Estimated by a model fitted to DFT

formula & symmetry & case & functional & remark & result \\
\hline
zinc-blende GaP & F-43m & Ti on Ga's site next to interstitial H & ML-predicted HSE06 & shallow levels aren't counted & (2+/+) charge transition level below the CBM 1.8 eV \\
diamond cubic Si & Fd-3m & Na on Si's site next to vanadium (V, which isn't a vacancy) on Si's site & ML-HSE06 & shallow levels aren't counted & (+/0) charge transition level above the VBM 0.18 eV \\
beta-Si3N4 & P63/m, No. 176 & C–P defect pair (C_i–P_Si) & ML-estimated HSE06 & shallow levels aren't counted & (2+/+) charge transition level above the VBM 1.09 eV \\
low quartz (SiO2) & - & K–vacancy defect pair (K_i–V_O) & ML-estimated HSE06 & - & E_b (V_O^2+ + K_i^+ -> (V_O-K_i)^3+, isolated defects minus complex) -1.18 eV \\
polar orthorhombic HfO2 & Pca21, No. 29 & Sn–Mg defect pair (Sn_Hf–Mg_Hf) & ML-estimated HSE06 & shallow levels aren't counted & (2-/4-) charge transition level above the VBM 4.89 eV \\
InGaZnO4 & P2/m, No. 10 & vacancy–As defect pair (V_Zn–As_O), alloy with ordered site occupancy & estimated HSE06 & - & E_b (neutral defects, isolated defects minus complex) 4.18 eV \\
beta-Ga2O3 & C2/m, No. 12 & Li–Co defect pair (Li_i–Co_i) & ML-predicted HSE06 & shallow levels aren't counted & (3+/2+) charge transition level above the VBM 2.13 eV \\
GaN & - & Be–Sr defect pair (Be_i–Sr_Ga) & ML-predicted HSE06 & - & E_b (Fermi energy at the conduction band edge, isolated defects minus complex) 1.54 eV \\
tetragonal ZrO2 & - & Sb hopping between interstitial positions, q = +5 & ML-r²SCAN & - & migration barrier 2.82 eV \\
SiC & P63mc & Cl migration by the interstitial mechanism, 4H, charge +3 & estimated HSE06 & - & migration barrier 2.29 eV \\
HfSiO4 & I41/amd, No. 141 & W–Sc defect pair (W_Si–Sc_Si) & ML-HSE06 & - & E_b (Sc_Si^0 + W_Si^2+ -> (Sc_Si-W_Si)^2+, isolated defects minus complex) 0.15 eV \\
θ-Al2O3 & - & Mn hopping between interstitial positions, q = +1 & ML-estimated r²SCAN & - & migration barrier 0.35 eV \\
AlAs & - & Sc–Sc defect pair (Sc_Al–Sc_Al) & ML-estimated HSE06 & - & E_b (neutral defects, isolated defects minus complex) 0.02 eV \\
rutile SnO2 & P42/mnm & N on O's site next to interstitial N & ML-HSE06 & - & E_b (N_O^0 + N_i^+ -> (N_O-N_i)^+, isolated defects minus complex) 1.3 eV \\
HfZrO4 & Pc, No. 7 & Y–W defect pair (Y_Zr–W_Zr), alloy with ordered site occupancy & ML-estimated HSE06 & - & E_b (W_Zr^3- + Y_Zr^- -> (W_Zr-Y_Zr)^4-, isolated defects minus complex) -0.28 eV \\
BN & P63/mmc & Se migration by the vacancy mechanism, hexagonal, on N's site, paired with a vacancy of N, charge +2 & ML-HSE06 & - & migration barrier 5.64 eV \\
wurtzite ZnO & P63mc & Mg on Zn's site next to Sr on Zn's site & ML-HSE06 & - & E_b (Mg_Zn^0 + Sr_Zn^0 -> (Mg_Zn-Sr_Zn)^0, isolated defects minus complex) -0.01 eV \\
wurtzite AlN & P63mc & As on N's site next to P on N's site & surrogate HSE06 & shallow levels aren't counted & (+/0) charge transition level above the VBM 1.8 eV \\
anatase (TiO2) & - & La–F defect pair (La_Ti–F_O) & ML-HSE06 & - & E_b (neutral defects, isolated defects minus complex) 2.81 eV \\
cubic Y2O3 & Ia-3, No. 206 & La–Fe defect pair (La_Y–Fe_Y) & surrogate HSE06 & shallow levels aren't counted & (0/-) charge transition level above the VBM 3.1 eV \\